Machine-learning estimates, not calculations

sapphire (alumina), pair made of a Si-for-Al substitution and a Si-for-Al substitution
functional: ML-estimated HSE06
binding energy (positive if they attract) (Si_Al(+1) + Si_Al(+1) → Si_Al–Si_Al(+2)): -0.4 eV